# Neural-network predictions (not first-principles results)

Within ML-r²SCAN+rVV10, glassy Ge28Se51Te21 (remark: a learned potential made the glass) is found to have a density of 4.52 g cm⁻³. Within ML-r²SCAN+rVV10, amorphous Nb54Ag46 oxide (remark: a learned potential made the glass) is found to have a density of 5.88 g cm⁻³. Within ML-r²SCAN+rVV10, glassy Ti0.5Zr0.41Ba0.09O1.91 (remark: a learned potential made the glass) is found to have a density of 4.75 g cm⁻³. Within ML-r²SCAN+rVV10, glassy Nb0.4Al0.34Ti0.21Ta0.05O2.055 (remark: a learned potential made the glass) is found to have a density of 4.25 g cm⁻³. Within ML-r²SCAN+rVV10, glassy Nb0.35W0.33Te0.32O2.505 (remark: a learned potential made the glass) is found to have a density of 5.19 g cm⁻³. Within ML-r²SCAN+rVV10, glassy SiLaOxNy (Si:La = 63:37, O:N = 72:28) (remark: a learned potential made the glass) is found to have a density of 4.34 g cm⁻³. Within ML-r²SCAN, melt-quenched amorphous B38Ta30Ti32 (remark: a learned potential made the glass) is found to have a density of 9.33 g cm⁻³. Within ML-r²SCAN, amorphous Cu85Nb10Co5 (remark: a learned potential made the glass) is found to have a density of 8.89 g cm⁻³. Within ML-r²SCAN+rVV10, glassy Si0.73Ca0.27O1.73 (remark: a learned potential made the glass) is found to have a density of 2.54 g cm⁻³. amorphous Ti64Al36 oxide was studied in ML-r²SCAN+rVV10 (remark: a learned potential made the glass), where its density equals 3.70 g cm⁻³. glassy In0.57Sn0.31Bi0.12O1.655 was studied in ML-r²SCAN+rVV10 (remark: a learned potential made the glass), where its density equals 7.00 g cm⁻³. amorphous Ca42Sn33P25 oxide was studied in ML-r²SCAN+rVV10 (remark: a learned potential made the glass), where its density equals 4.21 g cm⁻³. Within ML-r²SCAN+rVV10, glassy AlSiBOxNy (Al:Si:B = 68:23:9, O:N = 17:83) (remark: a learned potential made the glass) is found to have a density of 3.05 g cm⁻³. Within ML-r²SCAN, glassy B27N38P35 (remark: a learned potential made the glass) is found to have a density of 2.82 g cm⁻³. melt-quenched amorphous Cr3Fe84P13 was studied in ML-r²SCAN (remark: a learned potential made the glass), where its density equals 7.27 g cm⁻³. glassy Ag9P16Sb18Te57 was studied in ML-r²SCAN+rVV10 (remark: a learned potential made the glass), where its density equals 5.78 g cm⁻³. Within ML-r²SCAN+rVV10, glassy AlSiOxNy (Al:Si = 65:35, O:N = 65:35) (remark: a learned potential made the glass) is found to have a density of 3.00 g cm⁻³. glassy Ti0.83Al0.17O1.915 was studied in ML-r²SCAN+rVV10 (remark: a learned potential made the glass), where its density equals 3.82 g cm⁻³. Within ML-r²SCAN+rVV10, amorphous Zr86Al14 oxide (remark: a learned potential made the glass) is found to have a density of 5.26 g cm⁻³. amorphous As17Ge8Te75 was studied in ML-r²SCAN+rVV10 (remark: a learned potential made the glass), where its density equals 5.48 g cm⁻³. amorphous Ta84B11Sc5 was studied in ML-r²SCAN (remark: a learned potential made the glass), where its density equals 14.87 g cm⁻³. Within ML-r²SCAN+rVV10, glassy Sr0.44Li0.31Ga0.25O0.97 (remark: a learned potential made the glass) is found to have a density of 4.30 g cm⁻³. Within ML-r²SCAN+rVV10, amorphous Al76Si24 oxynitride with 37% N (remark: a learned potential made the glass) is found to have a density of 3.05 g cm⁻³. Within ML-r²SCAN+rVV10, glassy AlSrBaCaOxNy (Al:Sr:Ba:Ca = 67:16:11:6, O:N = 20:80) (remark: a learned potential made the glass) is found to have a density of 3.73 g cm⁻³. amorphous Si87Bi13 oxynitride with 59% N was studied in ML-r²SCAN+rVV10 (remark: a learned potential made the glass), where its density equals 3.63 g cm⁻³. amorphous Ta73Ge27 oxide was studied in ML-r²SCAN+rVV10 (remark: a learned potential made the glass), where its density equals 6.58 g cm⁻³. glassy Hf0.35Y0.27Sc0.23Zr0.15O1.75 was studied in ML-r²SCAN+rVV10 (remark: a learned potential made the glass), where its density equals 6.57 g cm⁻³. Within ML-r²SCAN, amorphous Ni53P34Si13 (remark: a learned potential made the glass) is found to have a density of 5.94 g cm⁻³. Within ML-r²SCAN+rVV10, glassy Al0.63Zr0.2Ti0.12Sr0.05O1.635 (remark: a learned potential made the glass) is found to have a density of 3.88 g cm⁻³. melt-quenched amorphous Hf28Ni72 was studied in ML-r²SCAN (remark: a learned potential made the glass), where its density equals 11.55 g cm⁻³. Within ML-r²SCAN+rVV10, amorphous Sn61Zn21Se18 oxide (remark: a learned potential made the glass) is found to have a density of 6.02 g cm⁻³. Within ML-r²SCAN+rVV10, glassy As3Ge8Te89 (remark: a learned potential made the glass) is found to have a density of 5.61 g cm⁻³.